Estimated by a model fitted to DFT

Within estimated r2SCAN+rVV10, the interface between Re(0001) and tetragonal zirconia-structured ZrO₂(101) (remark: this method failed a lab check: a work of adhesion's change between two substrates) is found to have a W_sep of 1.61 J m⁻².

Within estimated r2SCAN+rVV10, the TaO₂(100) (P4₂/mnm)/MgAl₂O₄(111) (Fd3̄m) interface (remark: this method failed a lab check: work of separation) is found to have a W_sep of 1.33 J m⁻².

Within estimated r2SCAN+rVV10, the TaRu(111) (P4/mmm)/Ac(110) (Fm3̄m) interface is found to have a W_sep of 3.49 J m⁻².

the CaS(100) (Fm3̄m)/BaB₂Se₆(001) (Cmce) interface was studied in estimated r2SCAN+rVV10, where its W_sep equals 0.28 J m⁻².